formula & space group & theory & conduction-band spin-splitting coefficient α [eV Å] \\
\hline
C$_{8}$H$_{2}$Cl$_{4}$S$_{2}$ & C2/c & ML-r²SCAN + SOC & 0.0000 \\
NaBiSeS & C2/m & ML-r²SCAN + SOC & 0.0000 \\
SrCaAg$_{2}$P$_{2}$ & P$\bar{3}$m1 & ML-r²SCAN + SOC & 0.0000 \\
NOF$_{3}$ & Pa$\bar{3}$ & ML-r²SCAN + SOC & 0.0000 \\